ML estimates for real and hypothetical materials.

Calculations on rubidium yttrium indium selenide (RbY3In2Se6) (space group P-1, No. 2) with ML-r²SCAN yield a r²SCAN bandgap excluding SOC of 1.48 eV.

With ML-r²SCAN, we obtain for rubidium erbium vanadium bromide (Rb4ErVBr9) (space group R-3c, No. 167) (remark: 4f levels left out) a r²SCAN bandgap excluding SOC of 2.91 eV.

Calculations on AgCuF3 (space group R-3c) with ML-r²SCAN yield a r²SCAN bandgap excluding SOC of 1.02 eV.

With ML-r²SCAN, we obtain for PbNTe (space group Pnma, No. 62) a r²SCAN bandgap excluding SOC of 0.70 eV.

With ML-r²SCAN, we obtain for KSiIO6 (space group P312, No. 149) a r²SCAN bandgap excluding SOC of 3.66 eV.

Calculations on Ag2GeSeS2 (space group Imm2, No. 44) with ML-r²SCAN yield a r²SCAN bandgap excluding SOC of 0.37 eV.

Calculations on C19H13BrO2 (space group P2_1, No. 4) with ML-r²SCAN yield a r²SCAN bandgap excluding SOC of 2.62 eV.

Calculations on Fr2Ga2Sb2O7 (space group P-3m1) with ML-r²SCAN yield a r²SCAN bandgap excluding SOC of 4.00 eV.

Calculations on Zn2B2SnO7 (space group Cmcm, No. 63) with ML-r²SCAN yield a r²SCAN bandgap excluding SOC of 3.02 eV.

With ML-r²SCAN, we obtain for K4MgF6 (space group P4/mnc) a r²SCAN bandgap excluding SOC of 7.05 eV.

With ML-r²SCAN, we obtain for Ba2AgScO4 (space group P4/mmm) a r²SCAN bandgap excluding SOC of 2.39 eV.

Calculations on C3H4N4Au2O7 (space group R3, No. 146) with ML-r²SCAN yield a r²SCAN bandgap excluding SOC of 2.33 eV.

With ML-r²SCAN, we obtain for InCsSbH (space group P3m1, No. 156) a r²SCAN bandgap excluding SOC of 1.00 eV.

With ML-r²SCAN, we obtain for Cs4BaCd2PbF12 (space group P-4m2) a r²SCAN bandgap excluding SOC of 4.56 eV.

Calculations on cesium sodium lead chloride (CsNaPbCl6) (space group P312, No. 149) with ML-r²SCAN yield a r²SCAN bandgap excluding SOC of 2.22 eV.

Calculations on Ba10N5IF4 (space group R-3m, No. 166) with ML-r²SCAN yield a r²SCAN bandgap excluding SOC of 1.21 eV.

Calculations on HfCs2SeS2 (space group P2_1, No. 4) with ML-r²SCAN yield a r²SCAN bandgap excluding SOC of 2.68 eV.

With ML-r²SCAN, we obtain for Ca2ThF8 (space group Immm) a r²SCAN bandgap excluding SOC of 7.22 eV.

Calculations on CuAgSrGeS4 (space group I-4, No. 82) with ML-r²SCAN yield a r²SCAN bandgap excluding SOC of 1.10 eV.

Calculations on vanadium gold rhodium germanide (V2AuRhGe2) (space group Pm, No. 6) with ML-r²SCAN yield a r²SCAN bandgap excluding SOC of 0.44 eV.

With ML-r²SCAN, we obtain for the Sr-Hg-Sn compound Sr2HgSn (space group Fm-3m, No. 225) a r²SCAN bandgap excluding SOC of 0.20 eV.

Calculations on Sr2SnO8H8 (space group P2_1/c, No. 14) with ML-r²SCAN yield a r²SCAN bandgap excluding SOC of 4.64 eV.

With ML-r²SCAN, we obtain for cesium lanthanum silver selenide (Cs2LaAg2Se4) (space group C2/m, No. 12) a r²SCAN bandgap excluding SOC of 0.39 eV.

With ML-r²SCAN, we obtain for Na5TcO6 (space group C2/m) a r²SCAN bandgap excluding SOC of 1.84 eV.

Calculations on rubidium potassium protactinium sulfide (Rb2KPaS4) (space group P2/m, No. 10) with ML-r²SCAN yield a r²SCAN bandgap excluding SOC of 1.78 eV.

Calculations on Tl2ZrBr5F (space group I4mm) with ML-r²SCAN yield a r²SCAN bandgap excluding SOC of 2.83 eV.

With ML-r²SCAN, we obtain for NbRb5O4F2 (space group Amm2, No. 38) a r²SCAN bandgap excluding SOC of 4.22 eV.

With ML-r²SCAN, we obtain for Tl2AlMgLaS5 (space group P3, No. 143) a r²SCAN bandgap excluding SOC of 2.29 eV.

With ML-r²SCAN, we obtain for C9H5ClN2OS (space group P-1, No. 2) a r²SCAN bandgap excluding SOC of 2.64 eV.

Calculations on Sc2S2O10Te (space group P2_1/c, No. 14) with ML-r²SCAN yield a r²SCAN bandgap excluding SOC of 4.47 eV.

With ML-r²SCAN, we obtain for lanthanum sodium selenide (LaNaSe2) (space group R-3m, No. 166) a r²SCAN bandgap excluding SOC of 2.49 eV.

Calculations on ordered HgI0.5Cl0.5 (space group P-42_1m, No. 113) with ML-r²SCAN yield a r²SCAN bandgap excluding SOC of 1.80 eV.